Rough figures, taken from calculations and perturbed at random.

In the case of F-43m BP(111)B on P21/m V2O5(001), the valence band offset E_v(BP) − E_v(V2O5) from approximate r2SCAN+rVV10 with HSE06 band edges is about 2.82 eV.
The approximate r2SCAN+rVV10 with HSE06 band edges valence band offset E_v(AlAs) − E_v(Rb2PtS2) for the F-43m AlAs(110)/Immm Rb2PtS2(011) interface is about -0.70 eV.
Method: approximate r2SCAN+rVV10 with HSE06 band edges; property: valence band offset E_v(Rb2Se) − E_v(BaTiO3); structure: Fm-3m Rb2Se(110) on R3m BaTiO3(11-20); value: about 2.2 eV.
At the approximate r2SCAN+rVV10 with HSE06 band edges level, the valence band offset E_v(Cu3VSe4) − E_v(LaTaO4) for P-43m Cu3VSe4(110) on P21/c LaTaO4(100) is about 2.72 eV.
In this work, the valence band offset E_v(SrHfO3) − E_v(Si3N4) for the Pnma SrHfO3(001)/P31c Si3N4(10-10) interface at the approximate r2SCAN+rVV10 with HSE06 band edges level is -1.8 eV.
Q: What is the approximate r2SCAN+rVV10 with HSE06 band edges valence band offset E_v(As2Te3) − E_v(GeF2) for the C2/m As2Te3(100)/P2_12_12_1 GeF2(100) interface? A: 2.3 eV.
[approximate r2SCAN+rVV10 with HSE06 band edges] The valence band offset E_v(MoTe2) − E_v(AlF3) for the P6_3/mmc MoTe2(0001)/R-3c AlF3(0001) interface is about 8.65 eV.
The approximate r2SCAN+rVV10 with HSE06 band edges value of the valence band offset E_v(PbS) − E_v(LiB3O5) for the Fm-3m PbS(110)/Pna2_1 LiB3O5(100) interface is about 4.87 eV.
Evaluating the valence band offset E_v(AlAs) − E_v(Zn3P2) for F-43m AlAs(110) on P42/nmc Zn3P2(100) with approximate r2SCAN+rVV10 with HSE06 band edges gives -0.50 eV.
Within the approximate r2SCAN+rVV10 with HSE06 band edges approximation, the valence band offset E_v(CuInTe2) − E_v(SiO2) for the I-42d CuInTe2(110)/P3_221 SiO2(01-11) interface takes the value 3.35 eV.
If approximate r2SCAN+rVV10 with HSE06 band edges is used for P42/mnm MgF2(110) on F-43m CdS(110), the resulting valence band offset E_v(MgF2) − E_v(CdS) is about -4.8 eV.
The approximate r2SCAN+rVV10 with HSE06 band edges result for the valence band offset E_v(ZnGeN2) − E_v(ZnS) of the Pna2_1 ZnGeN2(010)/F-43m ZnS(100) interface is about 0.73 eV.
The approximate r2SCAN+rVV10 with HSE06 band edges result for the valence band offset E_v(InF3) − E_v(SrCaSn) of the R-3c InF3(0001)/Pnma SrCaSn(001) interface is -6.19 eV.
